Predictions of a model fitted to DFT (not first-principles results)

We ran ML-r²SCAN on monoclinic La$_2$Pd$_4$Ge$_3$ [C2/m] and found that its predicted band gap is 0.00 eV.

We ran ML-r²SCAN on the (221) facet of tetragonal V$_3$Mn$_2$Fe [P4/mmm] and found that its work function is 3.98 eV.